Estimates for ideal, clean interfaces

surrogate r2SCAN+rVV10 gives Pm-3m TbZn(111) on R3m MoS2(0001) (remark: this method failed a lab check: work of separation) a work of separation of 2.13 J/m².
surrogate r2SCAN+rVV10 gives TiC (100) [Fm-3m] on TiGe2 (111) [Fddd] a work of separation of 1.73 J/m².
surrogate r2SCAN+rVV10 predicts that P-6m2 NbN(10-11) on R-3m PdCoO2(01-12) has a work of separation of 3.52 J/m².
surrogate r2SCAN+rVV10 gives Nb3Sn (100) [Pm-3n] on Co (100) [Fm-3m] a work of separation of 3.55 J/m².
surrogate r2SCAN+rVV10 gives HfB2 (10-11) [P6/mmm] on La (110) [Fm-3m] a work of separation of 2.87 J/m².
surrogate r2SCAN+rVV10 predicts that NbSi2 (0001) [P6_222] on MgB2 (10-10) [P6/mmm] has a work of separation of 3.69 J/m².
surrogate r2SCAN+rVV10 predicts that C2/m Sr2Ru3O10(10-1) on R-3m CaCN2(11-20) (remark: this method failed a lab check: work of separation) has a work of separation of 1.09 J/m².
surrogate r2SCAN+rVV10 gives RuAl (110) [Pm-3m] on CuScS2 (11-20) [P3m1] (remark: this method failed a lab check: work of separation) a work of separation of 2.08 J/m².